Machine-learning estimates, not calculations

{"compound": "BAs", "space_group": "F-43m", "system": "Ge migration by the interstitial mechanism, zinc-blende, charge +2", "method": "ML-estimated r²SCAN", "migration barrier [eV]": 1.8}
{"compound": "lanthanum(III) oxide", "space_group": "No. 164", "system": "P–vacancy pair moving on the O sublattice, hexagonal, q=-1", "method": "ML-r²SCAN", "migration barrier [eV]": 2.56}
{"compound": "gallia", "space_group": "No. 12", "system": "Ag_i diffusion, β-phase, q=+2", "method": "surrogate HSE", "migration barrier [eV]": 0.36}
{"compound": "InP", "space_group": "F-43m", "system": "Cr migration by the interstitial mechanism, zinc-blende, charge +2", "method": "ML-HSE", "migration barrier [eV]": 1.04}
{"compound": "silicon carbide", "space_group": "No. 186", "system": "interstitial vanadium diffusion, 4H, q=0", "method": "surrogate r²SCAN", "migration barrier [eV]": 2.73}
{"compound": "silicon dioxide", "space_group": "No. 154", "system": "C_i diffusion, α-quartz, q=+2", "method": "ML-estimated r²SCAN", "migration barrier [eV]": 1.62}
{"compound": "carbon", "space_group": "No. 227", "system": "Bi_i diffusion, diamond-cubic, q=+1", "method": "ML-predicted HSE", "migration barrier [eV]": 5.14}
{"compound": "germanium oxide", "space_group": "No. 136", "system": "W–vacancy pair moving on the Ge sublattice, rutile, q=-2", "method": "ML-r²SCAN", "migration barrier [eV]": 3.56}
{"compound": "scandium(III) oxide", "space_group": "No. 206", "system": "C–vacancy pair moving on the O sublattice, bixbyite, q=-2", "method": "ML-predicted r²SCAN", "migration barrier [eV]": 2.96}
{"compound": "MgO", "space_group": "Fm-3m", "system": "Co migration by the interstitial mechanism, rock-salt, charge +3", "method": "surrogate r²SCAN", "migration barrier [eV]": 0.98}
{"compound": "gallium(III) arsenide", "system": "W–vacancy pair moving on the Ga sublattice, q=0", "method": "estimated r²SCAN", "migration barrier [eV]": 2.26}
{"compound": "zinc telluride", "system": "Ag–vacancy pair moving on the Zn sublattice, q=-2", "method": "ML-estimated r²SCAN", "migration barrier [eV]": 1.12}